Estimates, from a fitted model

Columns: ML-estimated band gap E_g [eV]; ML-estimated linear thermal expansion coefficient [10⁻⁶ K⁻¹]; ML-estimated modulus of compression [GPa]; ML-estimated highest zone-centre phonon frequency [cm⁻¹]; ML-estimated electronic dielectric constant
In0.29Sn0.71Te is 0.22 20.7 36.3 61 35
Ga1.84Al0.16MnSe2O2 is 2.7 6.8 63 630 4.9
PbLa4O8 is 2.8 10.5 123 590 4.3
yttrium disulfide is 2.2 13.0 84 420 7.3
Na2HfIn2O6 is 3.8 11.9 111 690 3.5
Ni3Te2WSe10 is 0.60 14.1 42.0 290 14
Ag1.927Cu0.123Cd0.98Sn0.99S4 is 1.7 5.1 52 350 6.2
BSe4P is 2.2 17.8 16.3 690 5.8
SnTe0.94Cu0.06 is 0.30 18.4 36.6 76 38
ScZn0.95Cr0.05Ca0.01O2 is 3.6 8.3 146 660 4.5
Nd3H3Au6Br2F36 is 3.4 24.5 21.9 1000 2.5
HgCu2SnSe2S2 is 0.76 8.2 63 320 10
ErB10Te3H14S2 is 2.8 20.0 17.1 2900 4.2
YbCaOSe is 1.7 14.6 72 370 5.3
Li2Cd3Se4 is 2.1 11.9 43.2 310 5.7
LiYSe2 (Fd-3m) is 2.8 17.7 43.1 250 5.7